Surrogate-model predictions

| compound | theory | remark | work of separation [J m-2] |
|---|---|---|---|
| I-43m Li3NbO4(100) on P4/nmm LaOCl(001) | ML-predicted r²SCAN+rVV10 | - | 0.3 |
| CoAl(100)/Pt₃Si(110) interface | ML-predicted r²SCAN+rVV10 | - | 4.6 |
| Im-3m W(110) on Cmce Ga(100) | ML-predicted r²SCAN+rVV10 | - | 3.5 |
| PdGe(011)/Cu₃Au(100) interface | ML-predicted r²SCAN+rVV10 | - | 2.6 |
| Pd(111)/cubic La(100) interface | ML-predicted r²SCAN+rVV10 | - | 4.2 |
| TaN(10-11) (P-6m2)/TaRu(110) interface | ML-predicted r²SCAN+rVV10 | - | 4.9 |
| Pm-3m RuAl(111) on P63/mmc GaS(0001) | ML-predicted r²SCAN+rVV10 | this method failed a lab check: work of separation | 1.3 |
| ScGe₂(021)/LaMg(110) interface | ML-predicted r²SCAN+rVV10 | - | 2.6 |
| TiO(20-1)/TiAl₃(001) interface | ML-predicted r²SCAN+rVV10 | - | 2.4 |
| NiMnSb(111)/MgO₂H₂(0001) interface | ML-predicted r²SCAN+rVV10 | this method failed a lab check: work of separation | 0.7 |
| LaRh(010)/Bi₂O₂S(011) interface | ML-predicted r²SCAN+rVV10 | this method failed a lab check: work of separation | 1.5 |
| P6/mmm YB2(11-20) on R-3m LiPb(10-11) | ML-predicted r²SCAN+rVV10 | - | 1.5 |
| Sb(0001)/Na₂O(111) interface | ML-predicted r²SCAN+rVV10 | this method failed a lab check: work of separation | 0.3 |
| TaO₂(110)/Fe(110) interface | ML-predicted r²SCAN+rVV10 | - | 2.4 |
| TiN(100)/InTe(110) interface | ML-predicted r²SCAN+rVV10 | - | 1 |
| Imm2 Cu2SnTe3(010) on Pm-3n Mo3Ga(110) | ML-predicted r²SCAN+rVV10 | - | 3.1 |
| ZrIr₃(111)/NbPd₃(112) interface | ML-predicted r²SCAN+rVV10 | - | 5.2 |
| LuIr₂(111)/SiTe₂(0001) interface | ML-predicted r²SCAN+rVV10 | - | 2.3 |
| Os(10-10)/Ba₂NF(0001) interface | ML-predicted r²SCAN+rVV10 | this method failed a lab check: work of separation | 1.3 |
| Pnma LaLuO3(001) on P4/nmm LaOF(100) | ML-predicted r²SCAN+rVV10 | - | 1.3 |
| Ca(111) on a MgB-terminated MgB₂(10−14) (aluminium diboride structure) substrate | ML-predicted r²SCAN+rVV10 | this method has passed no lab check, and failed one on pairs that react | 2 |
| Li(110)/MgF₂(100) interface | ML-predicted r²SCAN+rVV10 | this method failed a lab check: work of separation | 0.6 |
| Au(001) on a BaWO₄(101) (scheelite structure) substrate | ML-predicted r²SCAN+rVV10 | this method failed a lab check: a work of adhesion's change between two substrates | 0.5 |
| P4/nmm LiOH(001) on Fm-3m SrO(100) | ML-predicted r²SCAN+rVV10 | - | 0.8 |
| AlN(10-10)/La₂Zr₂O₇(110) interface | ML-predicted r²SCAN+rVV10 | - | 1.3 |
| Pb(111) on a LiTaO₃(10−10) (lithium niobate structure) substrate | ML-predicted r²SCAN+rVV10 | this method failed a lab check: a work of adhesion's change between two substrates | 0.5 |
| PmPo(100)/Nb₄N₅(001) interface | ML-predicted r²SCAN+rVV10 | - | 1.5 |
| P63/mmc PtSb(10-11) on Pnma CaSnO3(010) | ML-predicted r²SCAN+rVV10 | this method failed a lab check: work of separation | 1.2 |
| MoN(11-20)/Ti₃Al(0001) interface | ML-predicted r²SCAN+rVV10 | - | 5.4 |
| TaGe₂(0001)/SiO₂(101) (P4₁2₁2) interface | ML-predicted r²SCAN+rVV10 | this method failed a lab check: work of separation | 2.6 |
| CoAl(111)/Li₂PdO₂(011) interface | ML-predicted r²SCAN+rVV10 | this method failed a lab check: work of separation | 1.6 |
| Sr(111) on a ZrO₂(100) (polar orthorhombic hafnia structure) substrate | ML-predicted r²SCAN+rVV10 | this method failed a lab check: a work of adhesion's change between two substrates | 1.5 |